Estimated by a model fitted to DFT

When copper indium sulfide (110) on lanthanum oxyfluoride (100) is calculated with ML-estimated r2SCAN+rVV10, the interface separation energy is 1.2 J/m^2.
When CoSn (20-21) on CoPt (100) is calculated with ML-estimated r2SCAN+rVV10, the interface separation energy is 3.2 J/m^2.
When FeNi (101) on strontium chloride (111) is calculated with ML-estimated r2SCAN+rVV10 (remark: this method failed a lab check: work of separation), the interface separation energy is 0.7 J/m^2.
When gallium (100) on hexagonal cadmium sulfide (11-20) is calculated with ML-estimated r2SCAN+rVV10 (remark: this method failed a lab check: work of separation), the interface separation energy is 0.7 J/m^2.
We ran ML-estimated r2SCAN+rVV10 on mercury polonide (110) on nickel monoaluminide (110) and found that its interface separation energy is 1.7 J/m^2.
We ran ML-estimated r2SCAN+rVV10 on lanthanum niobate (110) on tin diselenide (0001) and found that its interface separation energy is 0.4 J/m^2.
We ran ML-estimated r2SCAN+rVV10 on P21/c HfO2(10-1) on F-43m BAs(100) and found that its interface separation energy is 1.4 J/m^2.
When YAg (110) on Sc4C3 (110) is calculated with ML-estimated r2SCAN+rVV10 (remark: this method failed a lab check: work of separation), the interface separation energy is 2.6 J/m^2.
We ran ML-estimated r2SCAN+rVV10 on Zn(0001) on B-ended MgB2(0001) (aluminium diboride structure) (remark: this method has passed no lab check, and failed one on pairs that react) and found that its work of interfacial separation per unit area is 2.8 J/m^2.
We ran ML-estimated r2SCAN+rVV10 on YZn (110) on dihafnium silicide (101) and found that its interface separation energy is 2.7 J/m^2.
When Pd16S7 (110) on potassium chloride (110) is calculated with ML-estimated r2SCAN+rVV10 (remark: this method failed a lab check: work of separation), the interface separation energy is 0.7 J/m^2.
When tantalum carbide (100) on tantalum (110) is calculated with ML-estimated r2SCAN+rVV10, the interface separation energy is 4.2 J/m^2.
We ran ML-estimated r2SCAN+rVV10 on niobium digermanide (10-10) on Ba3P14 (010) (remark: this method failed a lab check: work of separation) and found that its interface separation energy is 1.3 J/m^2.
When R-3c InBO3(10-11) on R-3 ZnPtF6(01-12) is calculated with ML-estimated r2SCAN+rVV10, the interface separation energy is 0.5 J/m^2.
When SrPd2 (111) on rhombohedral lanthanum aluminate (0001) is calculated with ML-estimated r2SCAN+rVV10 (remark: this method failed a lab check: work of separation), the interface separation energy is 1.4 J/m^2.
When I41md TaAs(103) on P63/mmc La(0001) is calculated with ML-estimated r2SCAN+rVV10, the interface separation energy is 2.6 J/m^2.